Calculated results with some random noise added

## monoclinic HfO2 (P21/c), Zr on Hf's site next to interstitial Li
approximate HSE06 results
binding energy (positive if they attract) (Fermi level at mid-gap): 0.28 eV